These calculated values have been blurred a little, so none is exact

With approximate HSE06, we obtain for the first-neighbour pair formed by the Ge-on-Ga substitution and a single Al atom replacing Ga in wurtzite GaN (space group P63mc) a binding energy at E_F = the valence band's top of -0.14 eV.
Calculations on indium replacing a hafnium atom paired with titanium on the hafnium site in monoclinic HfO2 with approximate HSE06 (remark: the host may rearrange around In_Hf–Ti_Hf(+1); the host may rearrange around In_Hf(+1)) yield a complex binding energy with E_F at the host's own trapped hole's level of -0.12 eV.